Estimated by a model fitted to DFT

ML-predicted r2SCAN+rVV10 predicts that P63/mmc NiSb(10-11) on Pnma CaSc2O4(100) (remark: this method failed a lab check: work of separation) has an interface separation energy of 1.11 J/m^2.

ML-predicted r2SCAN+rVV10 predicts that MgSe(100) (Fm3̄m) covered by Cs(100) (Im3̄m) (remark: this method failed a lab check: work of separation) has an interface separation energy of 0.49 J/m^2.